Machine-learning estimates, not calculations

3C-SiC, Al_Si-Co_Si complex | surrogate HSE06 (remark: shallow levels aren't counted) | (0/-1) level measured from the valence band maximum: 1.18 eV
wurtzite ZnO, Ag_Zn-Cd_Zn complex | surrogate HSE06 | binding energy associated with Ag_Zn(0) + Cd_Zn(+1) → Ag_Zn–Cd_Zn(+1): 0.18 eV
bixbyite In2O3, V_O-Na_i complex | ML-predicted HSE06 (remark: shallow levels aren't counted) | location of ε(+3/+2) above the valence band edge: 2.23 eV
monoclinic HfO2, Si occupying one O site next to Sr substituting for Hf | ML-estimated HSE06 | fixed-charge binding energy for Si_O(-1) + Sr_Hf(-2) → Si_O–Sr_Hf(-3): 0 eV
tetragonal ZrO2, Co on interstitial sites in charge state +1 | surrogate HSE06 | activation energy for migration: 2 eV
β-Si3N4, Na on Si's site next to interstitial K | ML-estimated HSE06 (remark: shallow levels aren't counted) | -1/-2 level, VBM-referenced: 1.99 eV
wurtzite AlN (space group P63mc), substitutional P on the Al sublattice beside Ge substituting for Al | estimated HSE06 (remark: shallow levels aren't counted) | location of ε(+1/-1) above the valence band edge: 4.35 eV
InGaZnO4 (space group P2/m), Zn_Ga-Mn_i complex, an ordered alloy | ML-predicted HSE06 | binding energy evaluated at the valence band's top: 1.29 eV
wurtzite GaN, Hf on Ga's site next to interstitial F | ML-predicted HSE06 | charge-conserving binding energy for Hf_Ga(+1) + F_i(0) → Hf_Ga–F_i(+1): 0.58 eV
WC-type TaN, F(Ta) diffusing via V(Ta) | surrogate r2SCAN | migration energy: 3.92 eV
diamond cubic Si, pair made of interstitial nitrogen and interstitial vanadium | ML-HSE (remark: shallow levels aren't counted) | transition level below conduction band (+1/0): 0.44 eV
CaF2, Pt in interstitial configuration in the 0 charge state, fluorite-type | estimated r2SCAN | migration barrier: 1.01 eV